None of the values below was calculated or measured; each is a machine-learned estimate of what the named method would yield. Some random noise has been added.

Density functional theory with ML-estimated HSE06 puts the neutral-pair binding energy (positive when the pair is more stable than its separate neutral parts) for substitutional Pt on the Si site with a substitutional Fe atom as its nearest neighbour in Si at about 0.7 eV.
Q: What is the ML-estimated HSE06 neutral-interstitial binding energy for an interstitial Mn atom attached to a cluster of one Ga substituted next to a vacancy in silicon? A: 3.3 eV.
Note on the first-neighbour pair formed by the Al interstitial and a substitutional Sn atom in Si (Fd-3m): neutral complex binding energy with ML-estimated HSE06 is about 0.3 eV.
System: substitutional Be on the Si site next to interstitial Ni in SiGe, ordered as zinc blende (the real alloy is random) (remark: all defects neutral); functional: ML-estimated HSE06; pair binding energy: 2.20 eV.
System: the first-neighbour pair formed by Na at an interstitial site and the Zn interstitial in SiGe, ordered as zinc blende (the real alloy is random) (remark: all defects neutral); functional: ML-estimated HSE06; defect-pair binding energy: 0.9 eV.
